Machine-learning estimates, not calculations

With estimated r²SCAN+rVV10, we obtain for YCu5 (0001) on In (001) a work of separation of 2.27 J/m².
Calculations on TaGe2 (10-10) on SnSe2 (0001) with estimated r²SCAN+rVV10 (remark: this method failed a lab check: work of separation) yield a work of separation of 1.46 J/m².